These calculated values have been blurred a little, so none is exact.

If you need the shift of the electron barrier for sample 22 of the a-Ti0.50(Si,Ge)0.50/Si0.5Ge0.5 contact stack with Se in place of Si in the amorphous layer (site 2, coordination shell of 5 Ti, 2 Ge and 1 Si), approximate r²SCAN (VASP, relaxed) gives 0.06 eV.
Density functional theory with approximate HSE06 (VASP, unrelaxed, k points: 2, spin orbit: False) puts the shift of the electron barrier for silicon contacted by amorphous Pt0.50Si0.50 (sample 1) with Sb in place of Si at site 1 of plane 1 (4 neighboring Si atoms) at about -0.3 eV.
Using approximate HSE06 + spin-orbit coupling, we find that the shift of the electron barrier for the Se_Si defect with 3 Ti and 3 Si in its coordination shell at site 3 in plane 1 of the Si/a-Ti0.50Si0.50 junction (wide sample 4) is -0.1 eV.
With approximate HSE06 + spin-orbit coupling, the shift of the electron barrier for Se for Si in the film (site 1, with 3 Hf and 3 Si as neighbours) at a contact of amorphous Hf0.50Si0.50 on Si, sample 4 is about -0.03 eV.
The approximate r²SCAN (VASP, relaxed) data give the shift of the electron barrier for Sb_Si in layer 1 of the a-Ti0.50(Si,Ge)0.50/Si0.5Ge0.5 contact (wide sample 3, site 1, coordination: 1 Ti, 2 Ge, 2 Si) as 0.0 eV.
